Neural-network predictions for possibly hypothetical materials (not simulated directly).

ML-DFT (r2SCAN) gives amorphous Sc61Si39 oxynitride with 37% N (remark: a learned potential made the glass) an energy of formation (E_form) of -2.61 eV/atom.
ML-DFT (r2SCAN) predicts that a (101̄) slab of monoclinic Au₁₁Ni₂Mg₁₁YLa (C2/m) has an E_surf of 0.99 J/m^2.
ML-DFT (r2SCAN) gives a (101̄0) slab of hexagonal ordered Sc₂CuSe₁.₅S₀.₅ (P6̄m2) an E_surf of 0.77 J/m^2.
ML-r2SCAN+rVV10 gives tetragonal Pt₃Tc₃Cu₆Ta₂Hf₆ (I4̄) a rigidity modulus of 79 GPa.
ML-DFT (r2SCAN) predicts that MgAgSn (P4/nmm) has a rigidity modulus of 20.0 GPa.
ML-DFT (r2SCAN) predicts that hexagonal Al₃Ta₅N (P6₃/mcm) has a rigidity modulus of 126 GPa.
ML-r2SCAN+rVV10 gives amorphous Sc52Mg48 oxide (remark: a learned potential made the glass) a volumetric mass density of 3.48 g/cc.
ML-DFT (r2SCAN) gives a (112̄0) slab of trigonal BeSi₂C₂ (P3m1) an ionization potential of 4.88 eV.
ML-DFT (r2SCAN) predicts that tetragonal In₈Ag₄Rb (I4/mmm) has a free-carrier plasma frequency of 5.21 eV.
ML-DFT (r2SCAN) gives monoclinic Sc₁₀SbNb₉O₄₀ (P2) (remark: without LO-TO splitting) a highest Γ-point phonon frequency of 839 cm-1.
ML-hybrid DFT (HSE06) gives F(O) in orthorhombic NbBiK₂O₆ (Pmc2₁) (remark: further charges may be stable) a (+1/0) defect level above the top of the valence band of 2.06 eV.
ML-DFT (r2SCAN) predicts that orthorhombic NiCuSr₂N₂ (Pmmm) has a free-carrier plasma frequency of 3.27 eV.
ML-r2SCAN+rVV10 with HSE06 band edges gives cubic PbSe (111) on top of rhombohedral RbTmS₂ (101̄1) (remark: 4f levels left out) a valence band offset (PbSe relative to RbTmS₂) of 1.89 eV.
ML-DFT (r2SCAN) predicts that a (011) slab of orthorhombic Al₃BC₃ (Imm2) has an E_surf of 1.68 J/m^2.
ML-hybrid DFT (HSE06) gives Ag(Rb) in orthorhombic AgRbS (Cmcm) (remark: further charges may be stable) a (+1/0) defect level above the top of the valence band of 0.05 eV.
an ML model of a dielectric-dependent hybrid + spin-orbit coupling gives β-Al₀.₂₅In₀.₂₅Ga₁.₅O₃/β-Al₀.₅In₀.₅GaO₃ on β-AlGaO₃(010) (remark: this method failed a lab check) a valence band offset (β-Al₀.₂₅In₀.₂₅Ga₁.₅O₃ relative to β-Al₀.₅In₀.₅GaO₃) of -0.22 eV.